hexagonal Nb2AlC (0001) grown on trigonal La2O2Se (0001) by ML-r²SCAN+rVV10 (remark: this method failed a lab check) -> work of separation per unit area 1.94 J/m²
P6/mmm YCu5(11-21) on I-43d Sc4C3(110) by ML-r²SCAN+rVV10 (remark: this method failed a lab check) -> work of separation per unit area 2.68 J/m²